None of the values below was calculated or measured; each is a machine-learned estimate of what the named method would yield. Some random noise has been added.

Going by ML-predicted r²SCAN, the interfacial segregation energy (energy at the preferred interface site, taking the semiconductor interior as zero) for Bi occupying one Si site at the Si(001) face beneath a layer of HfH₂ (remark: an idealized interface) should be -0.9 eV.
Evaluating the work of separation after relaxation for the Sc(0001)/sinoite-structured Si₂N₂O(110) interface with a sheet density of 1.1e15 P atoms per cm² (remark: not checked against measurements) with ML-predicted r²SCAN gives 1.3 J m-2.
The ML-predicted r²SCAN data give the bulk-to-interface transfer energy (dopant energy at the best interface site minus that in the semiconductor) for an interface between Al₂Mg₂O₅ and Si(001) containing an interstitial Al atom (remark: an idealized interface; a learned potential made the glass) as -2.17 eV.
In this work, the complex binding energy (neutral pair from neutral constituents, isolated defects minus complex) for the yttrium-tantalum pair (Y_Ge–Ta_i) in zincblende Si0.5Ge0.5 (an ordered alloy) at the ML-predicted HSE level is 2.0 eV.
The ML-predicted r²SCAN result for the dopant segregation energy of an extra F atom between lattice sites at an interface site in the Pd (fcc)/Si(111) stack (remark: an idealized interface) is about -0.9 eV.
For reference, the ML-predicted HSE total binding energy (fully separated minus clustered, neutral charge states throughout) for a vacant site bordered by one B and three Mg in substitutional positions in α-germanium is 2.7 eV.
The short answer is that the ML-predicted HSE interstitial trapping energy for Mn at an interstitial site bound to a monovacancy with two Ge substituted in its first shell in diamond cubic Si (Fd-3m) (remark: all defects neutral) is 3.6 eV.
At the ML-predicted HSE level, the complex binding energy (positive = bound) for neutral pair from neutral constituents for a vacancy–cobalt defect pair (V_Zn–Co_In) in InGaZnO4 (indium gallium zinc oxide) (P2/m, ordered alloy phase) is 0.6 eV.
In this work, the binding energy (positive if they attract) (between neutral defects) for hafnium at an interstitial site paired with platinum at an interstitial site in alpha-Al2O3 at the ML-predicted HSE level is 3.6 eV.
The binding energy of the complex for neutral pair from neutral constituents (positive if bound) for the Ni(i)–Hf(Ge) center in zinc-blende Si0.5Ge0.5 (alloy in an ordered configuration), according to ML-predicted HSE, is 0.87 eV.
